# Surrogate-model predictions for possibly hypothetical materials

Ca4PbCeS8 (P2/m) was studied in ML-HSE, where its predicted spin-orbit-corrected direct band-gap energy equals 1.39 eV.
Within ML-r²SCAN+rVV10, Na3 P1 S6 Tl1 V1 (C2/m) is found to have a predicted spin-orbit-corrected direct band-gap energy of 0.97 eV.
Cu7 Fe1 Ge1 S4 Te1 Tl1 (P-1) was studied in ML-r²SCAN, where its predicted spin-orbit-corrected direct band-gap energy equals 0.46 eV.
Cd1 O6 Pb2 Po1 (Fm-3m) was studied in ML-r²SCAN, where its predicted spin-orbit-corrected direct band-gap energy equals 1.08 eV.
Within ML-r²SCAN, CsUO2(NbO4) (C2/c) is found to have a predicted spin-orbit-corrected direct band-gap energy of 2.13 eV.
Within ML-HSE, As4 Ga2 Mg1 Si1 (I212121) is found to have a predicted spin-orbit-corrected direct band-gap energy of 1.61 eV.
Bi3 Cs1 I2 O4 (Amm2) was studied in ML-r²SCAN, where its predicted spin-orbit-corrected direct band-gap energy equals 1.78 eV.
Tl3Cu3Ta2Te8 (C2) was studied in ML-r²SCAN+rVV10, where its predicted spin-orbit-corrected direct band-gap energy equals 1.32 eV.
KYP2Se6 (P21) was studied in ML-HSE, where its predicted spin-orbit-corrected direct band-gap energy equals 2.71 eV.
C7H11Cl4N2Tl (C2/c) was studied in ML-r²SCAN+rVV10, where its predicted spin-orbit-corrected direct band-gap energy equals 2.78 eV.
Mg1 Rb1 Sb1 (P4/nmm) was studied in ML-GW (G0W0 from r²SCAN), where its predicted spin-orbit-corrected direct band-gap energy equals 2.09 eV.
Rb3Nb4Ag9F32 (P21/c) was studied in ML-r²SCAN, where its predicted spin-orbit-corrected direct band-gap energy equals 2.21 eV.
PoSeTe (P21/c) was studied in ML-r²SCAN+rVV10, where its predicted spin-orbit-corrected direct band-gap energy equals 0.41 eV.
C1 O1 Th1 (C2/m) was studied in ML-r²SCAN, where its predicted spin-orbit-corrected direct band-gap energy equals 1.12 eV.
As2 K3 Mg1 Na1 (Fmm2) was studied in ML-GW (G0W0 from r²SCAN), where its predicted spin-orbit-corrected direct band-gap energy equals 1.63 eV.
Br4 Cs1 Tl3 (Cmmm) was studied in ML-r²SCAN+rVV10, where its predicted spin-orbit-corrected direct band-gap energy equals 2.50 eV.